Estimates only: a machine-learned model predicted what each named method would give, and no value below is a calculation or measurement. Some random noise has been added.

ML-predicted DFT-r2SCAN | ScCu on Ge (110) with one indium atom in place of a host Ge atom at the interface (remark: an idealized interface) | interface segregation energy (referenced to the dopant inside the semiconductor, negative if the best interface site attracts it) | about -1.06 eV
Method: ML-predicted DFT-r2SCAN; property: segregation energy per dopant atom; structure: an extra lithium atom between lattice sites at the interface that SiGe (001) forms with HfSi$_{2}$ (remark: an idealized interface); value: -1.31 eV.
The ML-predicted DFT-r2SCAN functional places the interfacial segregation energy (energy at the preferred interface site, taking the semiconductor interior as zero) for an interstitial silver atom in the interfacial region of WGe$_{2}$/Si (110) (remark: an idealized interface) at -2.01 eV.
The ML-predicted DFT-r2SCAN result for the energy of segregation (dopant at the optimal interface site minus dopant in the semiconductor) of a single chlorine interstitial located at the Ge (111)/Nb (bcc) boundary (remark: an idealized interface) is about -3.5 eV.
The ML-predicted DFT-r2SCAN segregation energy (final minus initial energy as the dopant leaves the semiconductor interior for the best interface site) for the YPd$_{3}$/Si (001) interface with phosphorus substituting for Si (remark: an idealized interface) is -0.8 eV.
Note on a substitutional tellurium atom at the Ge (111) face beneath a layer of Mo$_{3}$Ge (A15) (remark: an idealized interface): bulk-to-interface segregation energy with ML-predicted DFT-r2SCAN is about -2.91 eV.
